The following values are all machine-learning estimates of the named functional's results, rather than calculations or measurements. Some random noise has been added.

Evaluating the relaxed work of separation for the interface between Cr(110) and YAlO3(001) (orthorhombic perovskite structure) containing Cr at 11.5 atoms per nm² (remark: this method failed a lab check: a work of adhesion's change between two substrates) with ML-predicted r2SCAN+rVV10 gives about 2.06 J/m².
Based on ML-predicted HSE06, the defect binding energy (pair and separate parts all uncharged, positive means bound) for Ga substituting for Ge directly beside an extra Al atom between lattice sites in rutile GeO2 is estimated at 4.37 eV.
The ML-predicted HSE06 prediction for the neutral-interstitial binding energy of an extra Nb atom between lattice sites bound to a vacancy whose nearest neighbours include one S in Ge is 2.7 eV.
As for SiGe (F-43m) with one Zn atom in place of a host Ge atom sitting right next to Zr at an interstitial site, the association energy (energy released on pairing, with all species neutral) with ML-predicted HSE06 comes out at 2.0 eV.
In the case of the Au(001)/NaCl(110) (rock salt structure) stack with Al at 6.1 atoms per nm² between the layers (remark: this method failed a lab check: a work of adhesion's change between two substrates), the relaxed adhesion energy (work per area to split the interface, minimized over which surface keeps the impurity) from ML-predicted r2SCAN+rVV10 is 0.6 J/m².
In this work, the dopant segregation energy (positive if the dopant prefers the semiconductor interior to every interface site) for interstitial Ni where Lu (hcp) meets Si(001) (remark: an idealized interface) at the ML-predicted r2SCAN level is -2.2 eV.
